{"compound": "CaZr2O5", "space_group": "Cmcm", "system": "at 300 K", "method": "ML-DFT-r2SCAN", "kL (no isotope scattering) [W m-1 K-1]": 7.4}
{"compound": "SrCdO2", "space_group": "I-42d, tetragonal", "method": "ML-DFT-r2SCAN", "r2SCAN-BTE orientationally averaged lattice thermal conductivity at room temperature in the isotopically pure limit [W m-1 K-1]": 4.9}
{"compound": "FrPuO4", "space_group": "P4/mmm", "system": "at 300 K", "method": "ML-r²SCAN+U+rVV10", "kL (no isotope scattering) [W m-1 K-1]": 4.0}
{"compound": "Sr4IrPtO8", "space_group": "Cmmm, orthorhombic", "system": "at a temperature of 300 K", "method": "ML-r²SCAN+U", "kL (no isotope scattering) [W m-1 K-1]": 3.8}
{"compound": "SrY2Se4", "space_group": "R-3m, rhombohedral", "method": "ML-r²SCAN+rVV10", "r2SCAN-BTE orientationally averaged lattice thermal conductivity at room temperature in the isotopically pure limit [W m-1 K-1]": 4.4}
{"compound": "CrHfTiO7", "space_group": "P2/c", "system": "at 300 K", "method": "ML-DFT-r2SCAN", "kL (no isotope scattering) [W m-1 K-1]": 1.84}
{"compound": "KGaP2O7", "space_group": "P21/c, monoclinic", "system": "at a temperature of 300 K", "method": "ML-DFT-r2SCAN", "kL (no isotope scattering) [W m-1 K-1]": 1.76}
{"compound": "RbPO3 (rubidium metaphosphate)", "space_group": "P61, hexagonal", "system": "at a temperature of 300 K", "method": "ML-DFT-r2SCAN", "kL (no isotope scattering) [W m-1 K-1]": 0.87}
{"compound": "Mg2TiS4", "space_group": "Imma", "system": "temperature: 300", "method": "ML-r²SCAN+rVV10", "r2SCAN-BTE orientationally averaged lattice thermal conductivity at room temperature in the isotopically pure limit [W m-1 K-1]": 4.1}
{"compound": "Sr4CaMn2SO12", "space_group": "R3m, rhombohedral", "system": "at a temperature of 300 K", "method": "ML-r²SCAN+U", "kL (no isotope scattering) [W m-1 K-1]": 1.08}
{"compound": "Nb4Cu3P2O18", "space_group": "Pbcn, orthorhombic", "system": "at a temperature of 300 K", "method": "ML-r²SCAN+U", "kL (no isotope scattering) [W m-1 K-1]": 2.74}
{"compound": "Cs4Ca2MoN5O8", "space_group": "C2/c, monoclinic", "system": "at a temperature of 300 K", "method": "ML-DFT-r2SCAN", "kL (no isotope scattering) [W m-1 K-1]": 0.75}
{"compound": "Mg2SiO4 (magnesium orthosilicate)", "space_group": "Fddd, orthorhombic", "system": "at a temperature of 300 K", "method": "ML-DFT-r2SCAN", "kL (no isotope scattering) [W m-1 K-1]": 8.2}
{"compound": "Li2CuP2Se7", "space_group": "C2/c", "system": "at 300 K", "method": "ML-DFT-r2SCAN", "kL (no isotope scattering) [W m-1 K-1]": 0.81}
{"compound": "Cu6WSiS8", "space_group": "P63mc", "system": "at 300 K", "method": "ML-r²SCAN+rVV10", "kL (no isotope scattering) [W m-1 K-1]": 5.7}
{"compound": "Mg5Be7As8", "space_group": "C2/m, monoclinic", "system": "at a temperature of 300 K", "method": "ML-r²SCAN+rVV10", "kL (no isotope scattering) [W m-1 K-1]": 3.6}
{"compound": "SrHfNi2Sb2", "space_group": "P-4m2", "system": "temperature: 300", "method": "ML-DFT-r2SCAN", "r2SCAN-BTE orientationally averaged lattice thermal conductivity at room temperature in the isotopically pure limit [W m-1 K-1]": 4.5}
{"compound": "Ga4MnSb2Te", "space_group": "I-42m, tetragonal", "method": "ML-r²SCAN+rVV10", "r2SCAN-BTE orientationally averaged lattice thermal conductivity at room temperature in the isotopically pure limit [W m-1 K-1]": 9.2}
{"compound": "Zr2Zn2HgN4O13", "space_group": "P-1, triclinic", "system": "at a temperature of 300 K", "method": "ML-r²SCAN+rVV10", "kL (no isotope scattering) [W m-1 K-1]": 1.19}
{"compound": "GaTe2VO6", "space_group": "P1, triclinic", "system": "at a temperature of 300 K", "method": "ML-r²SCAN+U", "kL (no isotope scattering) [W m-1 K-1]": 3.6}
{"compound": "Rb2SrCr10Ni2S19", "space_group": "P43, tetragonal", "system": "at a temperature of 300 K", "method": "ML-DFT-r2SCAN", "kL (no isotope scattering) [W m-1 K-1]": 2.33}
{"compound": "Ca3P3N7", "space_group": "P2/c", "system": "at 300 K", "method": "ML-DFT-r2SCAN", "kL (no isotope scattering) [W m-1 K-1]": 2.43}
{"compound": "MgMn2O4 (magnesium manganite)", "space_group": "P3m1, trigonal", "system": "at a temperature of 300 K", "method": "ML-r²SCAN+U", "kL (no isotope scattering) [W m-1 K-1]": 13.5}
{"compound": "LiHf2BH4S4", "space_group": "P-42m", "system": "temperature: 300", "method": "ML-r²SCAN+rVV10", "r2SCAN-BTE orientationally averaged lattice thermal conductivity at room temperature in the isotopically pure limit [W m-1 K-1]": 9.3}